ML-r²SCAN predicts that Ni₈Zn₆SnGe (C2/m) has a room-temperature resistivity of 10 μΩ·cm. ML-r²SCAN gives amorphous SiO2/HfO2 with an oxide layer of Sr, at 10.9×10¹⁴ cations/cm² (remark: a learned potential made the glass; this method failed a lab check; the HfO2 is largely crystalline) a threshold voltage shift of -1.15 V.